Surrogate-model predictions for known or invented materials

When strontium cobalt oxide (SrCo₂O₄) (space group P4₁22) is calculated with ML-r2SCAN, quasi-harmonic to first order, the mean linear thermal expansion at 300 K by r2SCAN is 8 10⁻⁶/K.
We ran ML-r2SCAN on intermetallic Sc₅Mg₃ (space group P4/mmm) and found that its mean linear thermal expansion at 300 K is 13 ppm/K.
We ran ML-r2SCAN, quasi-harmonic to first order on scandium zirconium carbide (Sc₄ZrC₄) (space group I4/m) and found that its mean linear thermal expansion at 300 K by r2SCAN is 7 10⁻⁶/K.
When intermetallic LaRuOsGa₂ (space group I4̄m2) is calculated with ML-r2SCAN, quasi-harmonic to first order, the mean linear thermal expansion at 300 K by r2SCAN is 8 10⁻⁶/K.
When ordered In₀.₈₇₅Al₀.₁₂₅Sb (space group F4̄3m) is calculated with ML-r2SCAN+rVV10, the mean linear thermal expansion at 300 K is 5 ppm/K.
We ran ML-r2SCAN, quasi-harmonic to first order on yttrium thulium oxide (YTmO₃) (space group R3̄) and found that its mean linear thermal expansion at 300 K by r2SCAN is 6 10⁻⁶/K.
When titanium nitride (Ti₂₉N₃₁) (space group P4/mmm) is calculated with ML-r2SCAN, the mean linear thermal expansion at 300 K is 8 ppm/K.
When blue gold (AuIn₂) is calculated with ML-r2SCAN, the mean linear thermal expansion at 300 K is 16 ppm/K.
We ran ML-r2SCAN on cobalt tin germanide (Co₃Sn₄Ge₃) (space group Im3̄m) and found that its mean linear thermal expansion at 300 K is 16 ppm/K.
We ran ML-r2SCAN, quasi-harmonic to first order on praseodymium nickel phosphide (Pr₂Ni₈P) (space group Amm2) and found that its mean linear thermal expansion at 300 K by r2SCAN is 11 10⁻⁶/K.
When intermetallic WCo₇ (space group P6̄m2) is calculated with ML-r2SCAN, the mean linear thermal expansion at 300 K is 12 ppm/K.
We ran ML-r2SCAN, quasi-harmonic to first order on copper silver zinc silicide (Cu₂Ag₆Zn₃Si₂) (space group Pmma) and found that its mean linear thermal expansion at 300 K by r2SCAN is 20 10⁻⁶/K.
We ran ML-r2SCAN, quasi-harmonic to first order on barium indium bismuth oxide (Ba₃In₂Bi₃O₁₂) (space group Pmn2₁) and found that its mean linear thermal expansion at 300 K by r2SCAN is 11 10⁻⁶/K.
We ran ML-r2SCAN on intermetallic Ni₃Ga (space group Pm3̄m) and found that its mean linear thermal expansion at 300 K is 12 ppm/K.
We ran ML-r2SCAN on intermetallic PtAl₄ (space group R3̄m) and found that its mean linear thermal expansion at 300 K is 11 ppm/K.
When Rb2Sc2ZrS6 (space group C2/m) is calculated with ML-r2SCAN, the mean linear thermal expansion at 300 K is 16 ppm/K.
We ran ML-r2SCAN, quasi-harmonic to first order on Sc6SiS4 (space group Cmcm) and found that its mean linear thermal expansion at 300 K by r2SCAN is 12 10⁻⁶/K.
When cesium zinc tin sulfide (Cs₂ZnSnS₄) (space group I4̄) is calculated with ML-r2SCAN, the mean linear thermal expansion at 300 K is 21 ppm/K.
When nickel silicide (Ni₁₃Si₃) (space group Pm3̄m) is calculated with ML-r2SCAN, the mean linear thermal expansion at 300 K is 11 ppm/K.
When lithium nitride (LiN₃) (space group R3m) is calculated with ML-r2SCAN, quasi-harmonic to first order, the mean linear thermal expansion at 300 K by r2SCAN is 39 10⁻⁶/K.
We ran ML-r2SCAN on LiCeSi2 (space group Pnma) and found that its mean linear thermal expansion at 300 K is 14 ppm/K.
We ran ML-r2SCAN+U on lanthanum vanadium oxide (LaVO₃) (space group P1) and found that its mean linear thermal expansion at 300 K is 9 ppm/K.
When Mg2Ni3Ge (space group P63/mmc) is calculated with ML-r2SCAN, the mean linear thermal expansion at 300 K is 13 ppm/K.
When cesium mercury aluminum telluride (CsHgAlTe₃) (space group C2/c) is calculated with ML-r2SCAN, quasi-harmonic to first order, the mean linear thermal expansion at 300 K by r2SCAN is 22 10⁻⁶/K.
We ran ML-r2SCAN, quasi-harmonic to first order on aluminum niobium oxide (AlNbO₄) (space group I4₁md) and found that its mean linear thermal expansion at 300 K by r2SCAN is 6 10⁻⁶/K.
When intermetallic Hf₃Ta₂Ga₃ (space group P6₃/mcm) is calculated with ML-r2SCAN, quasi-harmonic to first order, the mean linear thermal expansion at 300 K by r2SCAN is 7 10⁻⁶/K.
When intermetallic Li₃Hf₁₀Cu₆Pb (space group P4₂/nnm) is calculated with ML-r2SCAN, the mean linear thermal expansion at 300 K is 11 ppm/K.
We ran ML-r2SCAN, quasi-harmonic to first order on TaVSe2 (space group P21/m) and found that its mean linear thermal expansion at 300 K by r2SCAN is 11 10⁻⁶/K.
When barium gallium tin selenide (BaGa₂SnSe₆) (space group P1) is calculated with ML-r2SCAN, quasi-harmonic to first order, the mean linear thermal expansion at 300 K by r2SCAN is 14 10⁻⁶/K.
When Ta3CN (space group P1) is calculated with ML-r2SCAN, the mean linear thermal expansion at 300 K is 5 ppm/K.
When cobalt nickel silicide (Co₇NiSi₁₆) (space group Fm3̄m) is calculated with ML-r2SCAN, the mean linear thermal expansion at 300 K is 8 ppm/K.
We ran ML-r2SCAN, quasi-harmonic to first order on intermetallic Y₁₁Mg₉Mn₄ (space group Cmmm) and found that its mean linear thermal expansion at 300 K by r2SCAN is 14 10⁻⁶/K.